orthorhombic lead bromide (001) grown on hexagonal molybdenum diselenide (0001) by ML-r2SCAN+rVV10 (remark: this method failed a lab check) -> work of separation 0.25 J/m^2
I4/mmm CaO2(001) on F-43m AlP(110) by ML-r2SCAN+rVV10 (remark: this method failed a lab check) -> work of separation 1.63 J/m^2
tetragonal barium calcium tungstate (112) grown on hexagonal molybdenum ditelluride (0001), coincidence cell 2 by ML-r2SCAN+rVV10 (remark: this method failed a lab check) -> work of separation 0.40 J/m^2
monoclinic bismuth oxide (010) grown on trigonal Ag2BaS2(0001) by ML-r2SCAN+rVV10 (remark: this method failed a lab check) -> work of separation 0.58 J/m^2
rhombohedral lanthanum aluminate (10-14) grown on hexagonal Hf5Si3(10-10) by ML-r2SCAN+rVV10 (remark: this method failed a lab check) -> work of separation 2.64 J/m^2
tetragonal yttrium orthovanadate (110) grown on trigonal BaMg2As2(10-11), coincidence cell 2 by ML-r2SCAN+rVV10 (remark: this method failed a lab check) -> work of separation 0.60 J/m^2
Im-3m Cr(100) on Fm-3m LaMg3(110) by ML-r2SCAN+rVV10 (remark: this method failed a lab check) -> work of separation 2.06 J/m^2
cubic yttrium nitride (100) grown on monoclinic Y2MoO6(010) by ML-r2SCAN+rVV10 (remark: this method failed a lab check) -> work of separation 1.19 J/m^2
trigonal ThCu2P2(0001) grown on trigonal IrGe4(0001) by ML-r2SCAN+rVV10 (remark: this method failed a lab check) -> work of separation 1.69 J/m^2
hexagonal dihafnium sulfide (10-10) grown on titanium disilicide (010) [Cmcm] by ML-r2SCAN+rVV10 (remark: this method failed a lab check) -> work of separation 2.97 J/m^2
Fm-3m Pt(111) on F-43m AlAs(110), fit 3 by ML-r2SCAN+rVV10 (remark: this method failed a lab check) -> work of separation 2.67 J/m^2
hexagonal tantalum disilicide (10-10) grown on cubic barium oxide (100) by ML-r2SCAN+rVV10 (remark: this method failed a lab check) -> work of separation 1.69 J/m^2
orthorhombic potassium niobate (010) grown on hexagonal molybdenum ditelluride (0001) by ML-r2SCAN+rVV10 (remark: this method failed a lab check) -> work of separation 0.28 J/m^2
Pm-3m CoAl(111) on Fd-3m Ge(110) by ML-r2SCAN+rVV10 (remark: this method failed a lab check) -> work of separation 3.57 J/m^2
monoclinic molybdenum ditelluride (001) grown on cubic PmPo(100) by ML-r2SCAN+rVV10 (remark: this method failed a lab check) -> work of separation 0.87 J/m^2
cubic silver bromide (100) grown on cubic potassium magnesium fluoride (100) by ML-r2SCAN+rVV10 (remark: this method failed a lab check) -> work of separation 0.45 J/m^2